Estimated by a model fitted to DFT

{"formula": "film of Ca(111) on C(001) (diamond structure)", "xc": "surrogate r²SCAN+rVV10", "remark": "this method failed its lab check", "work of separation W_sep [J/m^2]": 2.7}
{"formula": "Fd-3m ZnRh2O4(100) on Cmce Ba2PdF6(100)", "xc": "surrogate r²SCAN+rVV10", "work of separation W_sep [J/m^2]": 1.5}
{"formula": "tetragonal Zr2Ni(211)/cubic NaCl(100)", "xc": "surrogate r²SCAN+rVV10", "remark": "this method failed a lab check: work of separation", "work of separation W_sep [J/m^2]": 0.6}
{"formula": "P63/mmc Re(10-10) on P63/mmc Co(10-10)", "xc": "surrogate r²SCAN+rVV10", "work of separation W_sep [J/m^2]": 4.3}
{"formula": "Cmc21 WP2(010) on Pm-3m LiTl(100)", "xc": "surrogate r²SCAN+rVV10", "work of separation W_sep [J/m^2]": 1.6}
{"formula": "orthorhombic CaTiO3(001)/tetragonal SrWO4(112)", "xc": "surrogate r²SCAN+rVV10", "work of separation W_sep [J/m^2]": 0.7}
{"formula": "hexagonal Tm(0001)/rhombohedral RbYS2(0001)", "xc": "surrogate r²SCAN+rVV10", "remark": "this method failed a lab check: work of separation", "work of separation W_sep [J/m^2]": 0.3}
{"formula": "tetragonal HfO2(100)/monoclinic LaNbO4(010)", "xc": "surrogate r²SCAN+rVV10", "work of separation W_sep [J/m^2]": 1.5}
{"formula": "trigonal Ag2BaS2(10-11)/cubic BaZrO3(100)", "xc": "surrogate r²SCAN+rVV10", "work of separation W_sep [J/m^2]": 1.3}
{"formula": "pyrochlore Bi2Ir2O7(100)/cubic SrO(100)", "xc": "surrogate r²SCAN+rVV10", "remark": "this method failed a lab check: work of separation", "work of separation W_sep [J/m^2]": 1}
{"formula": "Pm-3m HoMg(110) on Fd-3m MgIn2S4(100)", "xc": "surrogate r²SCAN+rVV10", "remark": "this method failed a lab check: work of separation", "work of separation W_sep [J/m^2]": 2.7}
{"formula": "Im-3m Li(110) on I4/mmm Y2BiO2(101)", "xc": "surrogate r²SCAN+rVV10", "work of separation W_sep [J/m^2]": 1.5}
{"formula": "cubic SrPd2(111)/hexagonal WC(10-10)", "xc": "surrogate r²SCAN+rVV10", "work of separation W_sep [J/m^2]": 2.7}
{"formula": "Fm-3m Mg2Ge(110) on P63mc AlN(11-20)", "xc": "surrogate r²SCAN+rVV10", "work of separation W_sep [J/m^2]": 1.4}
{"formula": "tetragonal Ti5Se4(110)/cubic Ir(110)", "xc": "surrogate r²SCAN+rVV10", "work of separation W_sep [J/m^2]": 2.8}
{"formula": "orthorhombic BiInO3(100)/cubic AlAs(110)", "xc": "surrogate r²SCAN+rVV10", "work of separation W_sep [J/m^2]": 1.9}